These calculated values have been blurred a little, so none is exact

alpha-alumina, defect pair of substitutional Hf on the Al site and the Al vacancy; approximate DFT-HSE06 (remark: v_Al can rearrange into a lower defect); complex binding energy (energy cost of separating the pair) for (Hf_Al–V_Al) (q = -3) from Hf_Al (q = 0) + V_Al (q = -3) 1.15 eV
silicon, defect pair of a substitutional Al impurity and a substitutional N impurity; approximate DFT-HSE06; complex binding energy (energy cost of separating the pair) for neutral pair from neutral constituents 2.19 eV
IGZO (P2/m, no. 10), defect pair of antisite Zn on the Ga sublattice and the O vacancy, chemically ordered alloy; approximate DFT-HSE06; complex binding energy (energy cost of separating the pair) for (Zn_Ga–V_O) (q = +1) from Zn_Ga (q = -1) + V_O (q = +2) 1.33 eV
HZO (Pc, no. 7), defect pair of substitutional N on the O site and substitutional Y on the Zr site, chemically ordered alloy; approximate DFT-HSE06 (remark: the host may rearrange around N_O–Y_Zr(+6); N_O–Y_Zr(+6) may not be converged; the host may rearrange around N_O(+5); N_O(+5) may not be converged; the host may rearrange around Y_Zr(+1)); complex binding energy (energy cost of separating the pair) for (N_O–Y_Zr) (q = +6) from N_O (q = +5) + Y_Zr (q = +1) 0.92 eV
carbon (Fd-3m, no. 227), defect pair of a substitutional As impurity and a substitutional Mg impurity; approximate DFT-HSE06; complex binding energy (energy cost of separating the pair) for E_F = E_v + E_g/2 2.39 eV
beta-gallium oxide, defect pair of substitutional S on the O site and a H interstitial defect; approximate DFT-HSE06; complex binding energy (energy cost of separating the pair) for E_F = E_v + E_g/2 0.04 eV
gallium arsenide, defect pair of substitutional Sn on the Ga site and substitutional Sn on the Ga site; approximate DFT-HSE06; complex binding energy (energy cost of separating the pair) for n-type limit, E_F = E_c -0.2 eV
beta-silicon nitride (P6_3/m, no. 176), defect pair of substitutional B on the Si site and substitutional Ti on the Si site; approximate DFT-HSE06; complex binding energy (energy cost of separating the pair) for (B_Si–Ti_Si) (q = -2) from B_Si (q = -1) + Ti_Si (q = -1) -0.18 eV
gallium nitride, defect pair of substitutional As on the N site and substitutional Mg on the Ga site; approximate DFT-HSE06 (remark: As_N–Mg_Ga can rearrange into a lower defect); complex binding energy (energy cost of separating the pair) for neutral pair from neutral constituents 1.48 eV
monoclinic hafnium oxide (P2_1/c, no. 14), defect pair of substitutional S on the O site and substitutional S on the O site; approximate DFT-HSE06 (remark: a level of S_O–S_O may be missing); complex binding energy (energy cost of separating the pair) for neutral pair from neutral constituents 0.46 eV
zinc-blende SiGe (F-43m), B on Si's site next to P on Si's site, an ordered alloy; approximate DFT-HSE06 (remark: B_Si–P_Si(0) can rearrange into a lower defect; B_Si(-1) can rearrange into a lower defect; P_Si(+1) can rearrange into a lower defect); complex binding energy (energy cost of separating the pair) for (B_Si–P_Si) (q = 0) from B_Si (q = -1) + P_Si (q = +1) 0.59 eV
aluminum nitride, defect pair of substitutional Ga on the Al site and substitutional Hf on the Al site; approximate DFT-HSE06; complex binding energy (energy cost of separating the pair) for (Ga_Al–Hf_Al) (q = +1) from Ga_Al (q = 0) + Hf_Al (q = +1) -0.01 eV
rhombohedral LaAlO3 (R-3c), F on O's site next to N on O's site; approximate DFT-HSE06 (remark: the host may rearrange around F_O–N_O(+3); the host may rearrange around N_O(+2)); complex binding energy (energy cost of separating the pair) for (F_O–N_O) (q = +3) from F_O (q = +1) + N_O (q = +2) -0.31 eV
4H-silicon carbide, defect pair of substitutional S on the C site and antisite Si on the C sublattice; approximate DFT-HSE06; complex binding energy (energy cost of separating the pair) for (S_C–Si_C) (q = 0) from S_C (q = 0) + Si_C (q = 0) -0.13 eV
zinc oxide, defect pair of substitutional In on the Zn site and substitutional N on the O site; approximate DFT-HSE06; complex binding energy (energy cost of separating the pair) for (In_Zn–N_O) (q = +1) from In_Zn (q = +1) + N_O (q = 0) 0.29 eV
hexagonal La2O3 (P-3m1), F on O's site next to Hf on La's site; approximate DFT-HSE06 (remark: a level of F_O(0) may be missing); complex binding energy (energy cost of separating the pair) for (F_O–Hf_La) (q = -1) from F_O (q = 0) + Hf_La (q = -1) 0.66 eV
baddeleyite (zirconia), defect pair of substitutional Cl on the O site and substitutional Hf on the Zr site; approximate DFT-HSE06; complex binding energy (energy cost of separating the pair) for neutral pair from neutral constituents -0.09 eV
indium phosphide, defect pair of substitutional Be on the In site and substitutional C on the P site; approximate DFT-HSE06; complex binding energy (energy cost of separating the pair) for E_F = E_v + E_g/2 -0.71 eV
c-boron nitride, defect pair of substitutional C on the B site and substitutional O on the N site; approximate DFT-HSE06; complex binding energy (energy cost of separating the pair) for (C_B–O_N) (q = -1) from C_B (q = -1) + O_N (q = 0) 2.27 eV
α-quartz silica (P3_221, no. 154), defect pair of substitutional C on the Si site and substitutional Zr on the Si site; approximate DFT-HSE06; complex binding energy (energy cost of separating the pair) for (C_Si–Zr_Si) (q = +1) from C_Si (q = +1) + Zr_Si (q = 0) 1.08 eV
2H-molybdenum disulfide, defect pair of substitutional Se on the S site and the Mo vacancy; approximate DFT-HSE06; complex binding energy (energy cost of separating the pair) for neutral pair from neutral constituents -0.04 eV
cubic calcium fluoride, defect pair of a F interstitial and a H interstitial defect; approximate DFT-HSE06; complex binding energy (energy cost of separating the pair) for (F_i–H_i) (q = 0) from F_i (q = -1) + H_i (q = +1) 1.3 eV
tetragonal SrTiO3 (I4/mcm), Al on Ti's site next to Sc on Ti's site; approximate DFT-HSE06 (remark: sensitive to the host's soft mode; the perfect host can distort, which the reference lacks; the host may rearrange around Al_Ti–Sc_Ti(0)); complex binding energy (energy cost of separating the pair) for (Al_Ti–Sc_Ti) (q = 0) from Al_Ti (q = +1) + Sc_Ti (q = -1) 1.3 eV
cubic indium oxide, defect pair of substitutional Al on the In site and substitutional Ge on the In site; approximate DFT-HSE06; complex binding energy (energy cost of separating the pair) for E_F = E_v + E_g/2 -0.33 eV